These calculated values have been blurred a little, so none is exact

formula; symmetry; system; functional; remark; result
2H-AlN; -; Ge–N defect pair (Ge_{Al}–N_{i}); approximate HSE06; -; trap depth Ec − Et (0/-2) 1.3 eV
polar orthorhombic HfO2; Pca2_1; Sc–Ti defect pair (Sc_{Hf}–Ti_{Hf}); approximate HSE06; -; Eb (energy released on pairing) for Sc_{Hf}^{-1} + Ti_{Hf}^{-2} → (Sc_{Hf}-Ti_{Hf})^{-3} -0.02 eV
wurtzite GaN; P6_3mc; Ca–Li defect pair (Ca_{Ga}–Li_{Ga}); approximate HSE06; -; Eb (energy released on pairing) for Ca_{Ga}^{-1} + Li_{Ga}^{-2} → (Ca_{Ga}-Li_{Ga})^{-3} -1.31 eV
c-Si; -; Sn–Cl defect pair (Sn_{Si}–Cl_{i}); approximate HSE06; -; Eb (energy released on pairing) for neutral defects -0.46 eV
zinc-blende GaAs; -; In–O defect pair (In_{Ga}–O_{As}); approximate HSE06; -; trap level Et − Ev (+1/-1) 0.82 eV
zinc-blende InP; -; Be–vacancy defect pair (Be_{In}–v_{P}); approximate HSE06; -; Eb (energy released on pairing) for Be_{In}^{-1} + v_{P}^{+1} → (Be_{In}-v_{P})^{0} 0.58 eV
ZnGaInO4; P2/m; Sn–vacancy defect pair (Sn_{Ga}–v_{In}), ordered arrangement of the alloy atoms; approximate HSE06; "Sn_Ga–v_In(0) can rearrange into a lower defect; Sn_Ga–v_In can rearrange into a lower defect; the host may rearrange around v_In(0)"; Eb (energy released on pairing) for neutral defects 1.76 eV
3C-SiC; F-43m; N–vacancy defect pair (N_{C}–v_{C}); approximate HSE06; -; trap depth Ec − Et (+1/0) -0.25 eV